ML estimates for materials that may not exist (not calculations).

crystal  space group  functional  electron effective mass [mₑ]
GeSi6C7  P63  ML-DFT-r2SCAN  0.42
C10H14OsN4O8  P-1  ML-r²SCAN+rVV10  10.4
sodium actinium zinc hydride NaAcZn2H8  P4_12_12  ML-DFT-r2SCAN  0.82
Sr2MgO2F2  I4/mmm  ML-DFT-r2SCAN  0.49
barium yttrium tin selenide BaY2SnSe6  Pnma  ML-r²SCAN, without spin-orbit coupling, over all directions  0.38
Sr2AlGeO5  Cc  ML-r²SCAN+U  1.06
rubidium nickel protactinium selenide Rb2NiPa2Se6  C2/m  ML-r²SCAN+rVV10  13.3
Sc2I2Br  C2/m  ML-r²SCAN+rVV10  2.38
Sr2Sb2O5  Pnma  ML-DFT-r2SCAN  0.82
Ta3Cu3Se2S11  Pnma  ML-r²SCAN+rVV10  1.09
magnesium gold gallium selenide Mg2AuGaSe4  I-42m  ML-r²SCAN+rVV10  0.144
rubidium zinc indium selenide RbZnInSe2  Cmme  ML-r²SCAN+rVV10  0.37
Ba2SbCl  R-3m  ML-r²SCAN+rVV10  0.44
AgPaH2Cl8  P-1  ML-r²SCAN+rVV10  24.6
BeN4H12I4  C2/m  ML-r²SCAN+rVV10  0.54
RhSe6Cl3  R-3c  ML-r²SCAN+rVV10  0.97
Ac2Ti3I2Br2Cl8  Amm2  ML-r²SCAN+U+rVV10  9.1
Si12H21TcO3Sn2  P-1  ML-r²SCAN+rVV10  2.73
tin cadmium telluride SnCdTe2  Pmn2_1  ML-r²SCAN+rVV10  0.28
HfF4  P21/c  ML-r²SCAN+rVV10  2.10
lanthanum disilicate  Fd-3m  ML-HSE06 with spin-orbit coupling where it matters, over all directions  1.14
C7H13InO2  P-1  ML-r²SCAN+U  2.53
Y2CaB4N4H20  I4_1/a  ML-DFT-r2SCAN  1.57
C16H16FN3O4  P-1  ML-r²SCAN+rVV10  8.5
lithium actinium gold oxide LiAc4AuO8  Cmmm  ML-DFT-r2SCAN  0.96
Bi12Zn3O16(SO4)5  Pm  ML-DFT-r2SCAN  0.80
thortveitite-type manganese pyroarsenate  -  ML-r²SCAN+U  0.41
KTi4In2SeCl13  P-1  ML-r²SCAN+U+rVV10  12.0
Y2CuTe2MoSO14  P2_1/c  ML-DFT-r2SCAN  18.7
Sr2Ni2FeAlO7  Ima2  ML-r²SCAN+U  17.6
Mg9Sc3Zn3GaN12  P-4m2  ML-r²SCAN, without spin-orbit coupling, over all directions  0.30
Mg4P6ON12  P2_1  ML-DFT-r2SCAN  0.60